formula; space group; case; theory; remark; result
Pm-3m CsBr(110) with a Cmmm Nb5B6(010) overlayer; -; -; ML-r2SCAN+rVV10; this method failed a lab check; work of separation 0.61 J/m²
Cr3Rh; Pm-3n, no. 223; -; ML-r2SCAN; without LO-TO splitting; top optical phonon 282 cm-1
GaP/AlAs0.75P0.125Sb0.125 interface, coherently strained to (001)-oriented Al0.9375Ga0.0625P; -; -; ML-HSE06 + spin-orbit coupling; this method failed a lab check; electron barrier from the first layer into the second -0.56 eV
Na3Ca3AlAs4; I-4m2; -; ML-r2SCAN+rVV10; -; bulk modulus 41.2 GPa
P6_3/mmc LiNbO2(0001)/F-43m GaAs(110); -; -; ML-r2SCAN+rVV10 with HSE06 band edges; -; valence offset (film less substrate) 1.08 eV
Ca5GeP2; Pnma, no. 62; P(Ge); ML-HSE06; further charges may be stable; transition level above valence band (+1/0) 0.87 eV
2L-NbTe4I; -; -; ML-r2SCAN+rVV10; this method failed a lab check; work of separation 0.284 J/m²
Fr3Rh2Cl9; P-3m1, no. 164; -; ML-r2SCAN+rVV10; -; hole mass 7.3 m_e
ZrSiO4(101) with a Ti(0001) overlayer; -; -; ML-r2SCAN+rVV10 with HSE06 band edges; -; electron barrier 1.78 eV
Pt4Si3Bi (10-1); P2_1, no. 4; -; ML-PBEsol; -; surface energy 0.90 J/m2
Cs3K3HgF8 (11-20); R-3m, no. 166; -; ML-r2SCAN; -; ionization energy 5.22 eV
CaF2(110) with an Au(001) overlayer; -; -; ML-r2SCAN+rVV10 with HSE06 band edges; -; electron barrier 5.32 eV
Ga5Al7O16; P6_3/mmc, no. 194; at 300 K; ML-r2SCAN; -; isotopically pure lattice thermal conductivity 7.5 W/(m K)
Ga7AlP8; F-43m; at 300 K; ML-r2SCAN+rVV10; -; isotopically pure lattice thermal conductivity 67 W/(m K)
Sr2CaSi2O7; P21; -; ML-HSE06; -; electronic permittivity 2.69
Ca2Pt2In3; C2/m, no. 12; -; ML-r2SCAN; -; plasma frequency 4.39 eV
HfNi3P2 (10-11); R-3, no. 148; -; ML-r2SCAN; -; surface energy 1.65 J/m2
MgHgZn2Te4; I-4; -; ML-HSE06; -; predicted band gap 1.82 eV
SiO2/HfO2 (amorphous, oxide dipole layer with Na/Ta = 50/50); -; -; ML-r2SCAN; "a learned potential made the glass; this method failed a lab check; the HfO2 is largely crystalline"; threshold shift -0.982 V
NbAsP; C2/m; -; ML-r2SCAN; -; bulk modulus 148 GPa
Nb2Sb10SeS19; P212121; -; ML-r2SCAN+rVV10; -; predicted band gap 1.09 eV
MgZnO (Mg fraction 0.0625)/AlGaN (Al fraction 0.3125) interface, coherently strained to (0001)-oriented GaN; -; -; ML-HSE06 + spin-orbit coupling; this method failed a lab check; electron barrier from the first layer into the second 0.64 eV
PW3Se; R-3m, no. 166; -; ML-r2SCAN; -; shear modulus 46.6 GPa
Na3Ge5TaO14; P321, no. 150; -; ML-TASK; -; predicted band gap 5.16 eV